Surrogate-model predictions

tetragonal Pa(110)/orthorhombic Ni3B(010) was studied in estimated r2SCAN+rVV10, where its work of separation (WoS) equals 5.4 J m-2.
Within estimated r2SCAN+rVV10, the α-cristobalite-type SiO2(001)/Sn(100) interface (remark: this method failed a lab check: a work of adhesion's change between two substrates) is found to have an interfacial cleavage energy of 1.15 J m-2.
Within estimated r2SCAN+rVV10, TiSi2(001) [Cmcm]/cubic NdSe(100) is found to have a work of separation (WoS) of 1.52 J m-2.
orthorhombic SrNbO3(010)/cubic SrTiO3(110) was studied in estimated r2SCAN+rVV10 (remark: this method failed a lab check: work of separation), where its work of separation (WoS) equals 1.7 J m-2.
Within estimated r2SCAN+rVV10, tetragonal Hf3Te2(001)/cubic BAs(110) (remark: this method failed a lab check: work of separation) is found to have a work of separation (WoS) of 0.34 J m-2.
Within estimated r2SCAN+rVV10, tetragonal Nb3B2(110)/tetragonal IrO2(100) is found to have a work of separation (WoS) of 5.68 J m-2.
the SrF2(111)/TiAl(101) interface was studied in estimated r2SCAN+rVV10 (remark: this method failed a lab check: a work of adhesion's change between two substrates), where its interfacial cleavage energy equals 0.49 J m-2.
Within estimated r2SCAN+rVV10, cubic Mo(100)/orthorhombic Ba3P4(010) (remark: this method failed a lab check: work of separation) is found to have a work of separation (WoS) of 2.26 J m-2.
trigonal TiSe2(0001)/cubic Bi2Ru2O7(100) was studied in estimated r2SCAN+rVV10, where its work of separation (WoS) equals 0.61 J m-2.
hexagonal AlTi4N3(0001)/hexagonal CdBr2(0001) was studied in estimated r2SCAN+rVV10 (remark: this method failed a lab check: work of separation), where its work of separation (WoS) equals 1.58 J m-2.
tetragonal IrO2(100)/orthorhombic YFeO3(100) was studied in estimated r2SCAN+rVV10 (remark: this method failed a lab check: work of separation), where its work of separation (WoS) equals 3.08 J m-2.
Within estimated r2SCAN+rVV10, orthorhombic SrSn(010)/rhombohedral Bi2Te2Se(0001) (remark: this method failed a lab check: work of separation) is found to have a work of separation (WoS) of 0.73 J m-2.
cubic Al(110)/cubic SrHg(100) was studied in estimated r2SCAN+rVV10, where its work of separation (WoS) equals 1.74 J m-2.
Within estimated r2SCAN+rVV10, cubic Cu15Si4(110)/tetragonal MnAl(201) is found to have a work of separation (WoS) of 3.34 J m-2.
orthorhombic PdS2(001)/cubic CaS(100) was studied in estimated r2SCAN+rVV10, where its work of separation (WoS) equals 0.61 J m-2.
cubic Nb(110)/trigonal Ge3N4(10-10) was studied in estimated r2SCAN+rVV10 (remark: this method failed a lab check: work of separation), where its work of separation (WoS) equals 4.44 J m-2.
Within estimated r2SCAN+rVV10, monoclinic CoGe(110)/monoclinic TaSe3(10-1) is found to have a work of separation (WoS) of 0.73 J m-2.
Within estimated r2SCAN+rVV10, tetragonal In(110)/monoclinic TaAs2(20-1) is found to have a work of separation (WoS) of 1.52 J m-2.
Within estimated r2SCAN+rVV10, orthorhombic Co2Si(101)/hexagonal MnTe(0001) (remark: this method failed a lab check: work of separation) is found to have a work of separation (WoS) of 1.99 J m-2.
cubic Ba2MgWO6(100)/cubic CdS(100) was studied in estimated r2SCAN+rVV10, where its work of separation (WoS) equals 1.14 J m-2.
Within estimated r2SCAN+rVV10, monoclinic MoTe2(001)/cubic PrMg(111) is found to have a work of separation (WoS) of 1.52 J m-2.
Within estimated r2SCAN+rVV10, hexagonal TaGe2(10-10)/orthorhombic Cs2P3(001) (remark: this method failed a lab check: work of separation) is found to have a work of separation (WoS) of 0.47 J m-2.
the Ta2Si(112)/Au(001) interface was studied in estimated r2SCAN+rVV10 (remark: this method has passed no lab check, and failed one on pairs that react), where its interfacial cleavage energy equals 3.35 J m-2.
orthorhombic Fe3Al2Si4(021)/cubic Mo(100) was studied in estimated r2SCAN+rVV10, where its work of separation (WoS) equals 4.52 J m-2.
Cmc21 Rb2Se3(110) on I4/mcm CsN3(100) was studied in estimated r2SCAN+rVV10, where its work of separation (WoS) equals 0.38 J m-2.
hexagonal LiO(0001)/cubic DyNiSb(110) was studied in estimated r2SCAN+rVV10, where its work of separation (WoS) equals 3.14 J m-2.
Within estimated r2SCAN+rVV10, P4/n SrBr2(001) on Pm-3m CsAu(100) is found to have a work of separation (WoS) of 0.52 J m-2.
Within estimated r2SCAN+rVV10, cubic TiRu(111)/tetragonal In(101) is found to have a work of separation (WoS) of 3.35 J m-2.
monoclinic Cu6Sn5(001)/cubic Nb(110) was studied in estimated r2SCAN+rVV10, where its work of separation (WoS) equals 3.13 J m-2.
Cmc21 MoP2(010) on R-3m Sr2NI(10-11) was studied in estimated r2SCAN+rVV10 (remark: this method failed a lab check: work of separation), where its work of separation (WoS) equals 0.7 J m-2.
Within estimated r2SCAN+rVV10, cubic TaN(100)/tetragonal NbRu(101) is found to have a work of separation (WoS) of 4.1 J m-2.
trigonal SiTe2(0001)/cubic Al(111) was studied in estimated r2SCAN+rVV10, where its work of separation (WoS) equals 0.79 J m-2.